Properties predicted by machine learning:

According to ML-DFT (r2SCAN), orthorhombic ScAsS3 in Pnma has a hole mass of 1.36 m_e.